{"compound": "R-3m MgCN2(11-20) on P63/mmc AuSn(10-11)", "method": "ML-r2SCAN+rVV10", "remark": "this method failed a lab check", "work of separation [J/m²]": 0.70}
{"compound": "ZrIr3(111) grown on PtF4(110)", "method": "ML-r2SCAN+rVV10", "remark": "this method failed a lab check", "work of separation [J/m²]": 3.03}
{"compound": "AgLaOS(001) grown on Co2B(101)", "method": "ML-r2SCAN+rVV10", "remark": "this method failed a lab check", "work of separation [J/m²]": 2.39}
{"compound": "P42/mnm GeO2(110) on F-43m GaP(100), fit 2", "method": "ML-r2SCAN+rVV10", "remark": "this method failed a lab check", "work of separation [J/m²]": 1.22}
{"compound": "Bi2Te3(0001) grown on RbF(100)", "method": "ML-r2SCAN+rVV10", "remark": "this method failed a lab check", "work of separation [J/m²]": 0.17}
{"compound": "TaC(100) grown on Bi2Se3O10(110)", "method": "ML-r2SCAN+rVV10", "remark": "this method failed a lab check", "work of separation [J/m²]": 0.94}
{"compound": "P4/n SrBr2(001) on I4/mmm Ba2ZrO4(001)", "method": "ML-r2SCAN+rVV10", "remark": "this method failed a lab check", "work of separation [J/m²]": 0.61}
{"compound": "Cm AlGa3N4(010) [wurtzite (11-20)] on Fd-3m Ge(111)", "method": "ML-r2SCAN+rVV10", "remark": "this method failed a lab check", "work of separation [J/m²]": 1.67}